Rough figures, taken from calculations and perturbed at random

approximate HSE06 run on HfO2 in P21/c, Be migration by the interstitial mechanism, monoclinic, charge +2 finished: migration energy (Em) parallel to [0 0 1] = 0.23 eV
approximate HSE06 run on rhombohedral LaAlO3 in R-3c, Si on Al's site next to a vacancy of Al (remark: the host may rearrange around Si_Al–v_Al(0)) finished: Eb (neutral defects, energy released on pairing) = 5.32 eV
approximate HSE06 run on gallium(III) nitride (GaN), Al_Ga-Be_Ga pair finished: Eb (Fermi level in the middle of the gap, energy released on pairing) = 0.24 eV
approximate HSE06 run on α-quartz silicon dioxide, Hf_Si-K_i pair finished: Eb ((Hf_Si–K_i)⁺ formed from Hf_Si⁰ + K_i⁺, energy released on pairing) = 0.25 eV
approximate HSE06 run on m-zirconium dioxide, Ca_Zr-N_O pair (remark: Ca_Zr–N_O(+5) may not be converged) finished: (3+/5+) CTL above the VBM = 0.09 eV
approximate HSE06 run on beta-gallium(III) oxide in C2/m, Fe_Ga-Mg_Ga pair finished: Eb ((Fe_Ga–Mg_Ga)⁰ formed from Fe_Ga⁰ + Mg_Ga⁰, energy released on pairing) = 0.55 eV
approximate HSE06 run on aluminum nitride (AlN), Ge_Al-V_Al pair (remark: v_Al can rearrange into a lower defect) finished: Eb (Fermi level at the conduction band minimum, energy released on pairing) = 0.21 eV
approximate r2SCAN run on 3C-silicon carbide, diffusion of interstitial H, -1 charge state (remark: The final single points moved r2SCAN's barrier by -0.21 eV, so it depends on the k-points, or on which electronic state a run finds; At the lowest form or the saddle a carrier is only weakly bound, and spreads over much of the supercell) finished: 3D migration barrier = 2.21 eV